* Pt6SiS4 (P21/m): ML-r²SCAN formation energy -0.5 eV/atom
* Zr2ZnGe (P21/m): ML-r²SCAN formation energy -0.7 eV/atom
* Cs2Hf2Tl2Te3Se3 (C2/c): ML-r²SCAN formation energy -1.1 eV/atom
* Ni3Al2TiO8 (Cm): ML-r²SCAN formation energy -2.4 eV/atom
* Ce4SnSe2 (Cmcm): ML-r²SCAN formation energy -1.5 eV/atom
* ZnNbF6 (P21/c): ML-r2SCAN+U+rVV10 formation energy -3.0 eV/atom
* Hf3Sn2O10 (P-421m): ML-r²SCAN formation energy -3.0 eV/atom
* Mg5Zn3In2Co5Tc5 (R3m): ML-r²SCAN formation energy 0.0 eV/atom
* NiZnGa (P42/mmc): ML-r2SCAN+rVV10 formation energy -0.3 eV/atom
* MgSnBr4 (P2/m): ML-r2SCAN+rVV10 formation energy -1.2 eV/atom
* Ti5RhCo4 (P4/mmm): ML-r²SCAN formation energy -0.5 eV/atom
* Bi3YS6 (R3m): ML-r2SCAN+rVV10 formation energy -0.9 eV/atom
* Y2TiN2 (P1): ML-r²SCAN formation energy -1.6 eV/atom
* Ho2Hf2TaVC2 (Cmcm): ML-r²SCAN formation energy -0.4 eV/atom
* V2CuNi2IrPt2 (P4/mmm): ML-r²SCAN formation energy -0.3 eV/atom
* LaAgO3 (Pm-3m): ML-r²SCAN formation energy -1.8 eV/atom
* ZnGeSb2 (I-42d): ML-r2SCAN+D4 formation energy 0.0 eV/atom
* FeGeNTe (Pca21): ML-HSE06 formation energy -0.1 eV/atom
* Sr2PtAg (Amm2): ML-r²SCAN formation energy -0.6 eV/atom
* MnHg7Bi16 (P1): ML-r2SCAN+rVV10 formation energy 0.1 eV/atom
* Ba7Sr2CaZn4 (P3121): ML-r²SCAN formation energy -0.1 eV/atom
* AsNi8Zn11Ge4 (P1): ML-r2SCAN+rVV10 formation energy -0.2 eV/atom
* CaMgSe2 (P3): ML-r²SCAN formation energy -1.8 eV/atom
* Mg2CuSn (P21/m): ML-r²SCAN formation energy -0.1 eV/atom
* Hf3CN2 (Immm): ML-r²SCAN formation energy -1.7 eV/atom
* CrPtZn2 (Fm-3m): ML-r²SCAN formation energy -0.4 eV/atom
* RuPdGa2 (R-3m): ML-r²SCAN formation energy -0.5 eV/atom
* SrAgGa3 (Cmcm): ML-r²SCAN formation energy -0.4 eV/atom
* Ti2Au3Cr (P21): ML-r²SCAN formation energy -0.3 eV/atom
* PtPd4CuSn2 (Pnnn): ML-r²SCAN formation energy -0.4 eV/atom
* PtCuAuIn (I-4m2): ML-r²SCAN formation energy -0.3 eV/atom
* Ag2TaO3 (Pmma): ML-r²SCAN formation energy -1.8 eV/atom